Estimates for ideal, clean interfaces

Pnnm Zr2Se(010) on P-62m CaAgP(10-10) by surrogate r2SCAN+rVV10 (remark: this method failed a lab check: work of separation) → W<sub>sep</sub> 2.41 J/m2